At the ML-DFT-r2SCAN level, YFe$_5$(10$\bar{1}$0) (space group P6/mmm, hexagonal) shows a workfunction of 3.55 eV.